A machine-learned model estimated all of the following values to approximate the stated functional; they are not calculations or measurements. Some random noise has been added.

For the vacancy-centred N2AsV cluster in Ge, we find the ML-predicted HSE06 total neutral-cluster binding energy to be 4.8 eV.
Within the ML-predicted HSE06 approximation, the sequential binding energy (energy with which the preformed neutral cluster holds one further neutral interstitial) for vanadium at an interstitial site bound to a vacancy decorated with two P on adjacent substitutional sites in germanium takes the value 3.3 eV.
Our ML-predicted HSE06 estimate of the complex binding energy (sum of the two neutral formation energies minus that of the neutral pair) for one Zr atom in place of a host Si atom adjacent to the Sc interstitial in silicon is about 1.5 eV.
Density functional theory with ML-predicted HSE06 puts the trapping energy (energy released when the neutral cluster binds one more neutral interstitial) for a single Al interstitial added to a vacancy decorated with four Sn on adjacent substitutional sites in Ge (Fd-3m) at 3.28 eV.
What does ML-predicted HSE06 give for the binding energy (neutral pair relative to its separate neutral parts, positive if bound) of a pair of adjacent defects in germanium comprising a substitutional S atom and Cu on the Ge sublattice? about 1.9 eV.
For a system consisting of the complex formed when a single Ag interstitial joins a single CV defect in silicon, the ML-predicted HSE06 capture energy (drop in energy on adding one neutral interstitial to the neutral cluster) is 4.9 eV.
The short answer is that the ML-predicted HSE06 trapping energy (energy released when the neutral cluster binds one more neutral interstitial) for the vacancy-centred Mg3V cluster in silicon after capturing an interstitial Zr atom is 2.3 eV.
This section concerns the Zr interstitial and the Be_Si substitutional defect on neighbouring sites in SiGe, ordered as zinc blende (the real alloy is random), whose pair binding energy (energy of the isolated neutral defects minus that of the neutral pair) in ML-predicted HSE06 is about 2.2 eV.
Modelling an interstitial Zr atom trapped by the vacancy-centred SnV cluster in Ge (remark: all defects neutral) with ML-predicted HSE06, one finds that the incremental interstitial binding energy is 2.4 eV.
Turning to a defect pair in SiGe, ordered as zinc blende (the real alloy is random) with interstitial Sc next to substitutional Re on the Ge site, the ML-predicted HSE06 neutral-pair binding energy amounts to about 2.3 eV.
Using ML-predicted HSE06, we find that the pair binding energy (neutral charge states, negative if unbound) for the nearest-neighbour configuration of Te at a site normally held by Si and one Ti atom in an interstitial position in silicon is 0.6 eV.
For the interstitial trapping energy for Si containing the B interstitial attached to a monovacancy with four Ge substituted in its first shell (remark: all defects neutral), the ML-predicted HSE06 value is about 6.9 eV.
Property: neutral binding energy (referenced to the two isolated neutral defects, positive if pairing is favoured); system: one Pd atom in an interstitial position directly beside O at an interstitial site in silicon; ML-predicted HSE06 value: 0.85 eV.
The pair binding energy (energy of the isolated neutral defects minus that of the neutral pair) obtained with ML-predicted HSE06 for SiGe (F-43m) containing one In atom in place of a host Ge atom and Zr at an interstitial site as nearest neighbours is about 2.0 eV.
Result for the Ga2V cluster in germanium after capturing an extra C atom between lattice sites, ML-predicted HSE06 level, capture energy (drop in energy on adding one neutral interstitial to the neutral cluster): about 5.2 eV.
Checked the ML-predicted HSE06 neutral-pair binding energy for the 1NN complex of Be occupying one Si site with interstitial Ru in Si (Fd-3m) and got 2.2 eV.
